Estimated by a model fitted to DFT

1. hexagonal La10Si8O3(10-10)/orthorhombic Pd7Se4(010) junction: ML-r2SCAN+rVV10 work of separation 3.06 J/m²
2. hexagonal Re(10-10)/cubic Co(100) junction: ML-r2SCAN+rVV10 work of separation 4.58 J/m²
3. P63/mmc WB2(0001) on P4/nmm LaOF(101): ML-r2SCAN+rVV10 (remark: this method failed a lab check: work of separation) work of separation 1.46 J/m²
4. hexagonal ZnO(10-10)/trigonal CaMg2N2(10-11) junction: ML-r2SCAN+rVV10 work of separation 1.41 J/m²
5. tetragonal MoSi2(101)/monoclinic As2Se3(010) junction: ML-r2SCAN+rVV10 (remark: this method failed a lab check: work of separation) work of separation 1.12 J/m²
6. TaN(10-11) (P-6m2)/hexagonal Tc(0001) junction: ML-r2SCAN+rVV10 work of separation 4.59 J/m²
7. Pm-3m CsBr(110) on P4/nmm LaOCl(001): ML-r2SCAN+rVV10 work of separation 0.24 J/m²
8. Ag(111)/TaC(110) stack: ML-r2SCAN+rVV10 (remark: this method has passed no lab check, and failed one on pairs that react) work of separation 2.76 J/m²
9. monoclinic SrNb2O6(010)/cubic LiBr(100) junction: ML-r2SCAN+rVV10 work of separation 0.75 J/m²
10. cubic BaMoO3(100)/tetragonal Mo2B(001) junction: ML-r2SCAN+rVV10 work of separation 4.43 J/m²
11. Im-3m Mo(110) on Pnma CoB(210): ML-r2SCAN+rVV10 work of separation 5.17 J/m²
12. cubic RuAl(100)/hexagonal TaSi2(0001) junction: ML-r2SCAN+rVV10 work of separation 5.98 J/m²
13. cubic MgAu(110)/hexagonal TaSi2(10-10) junction: ML-r2SCAN+rVV10 work of separation 2.24 J/m²
14. Pm-3m SrMnO3(110) on F-43m GaSb(110): ML-r2SCAN+rVV10 work of separation 1.09 J/m²
15. cubic HoHg(110)/hexagonal Tc(10-10) junction: ML-r2SCAN+rVV10 work of separation 3.35 J/m²
16. cubic LiH(100)/rhombohedral Ba2NF(01-12) junction: ML-r2SCAN+rVV10 work of separation 0.2 J/m²